Calculated results with some random noise added

crystal; symmetry; case; functional; result
alpha-quartz SiO2; P3221; Ge on Si's site next to Hf on Si's site; approximate HSE06; pairing energy for (Ge_Si-Hf_Si)^- formed from Ge_Si^- + Hf_Si^0 (energy released on pairing) 0.27 eV
ZB InP; -; substitutional S impurity at the P site neighboring a missing P atom; approximate HSE06; pairing energy for Fermi level in the middle of the gap (energy released on pairing) 0.13 eV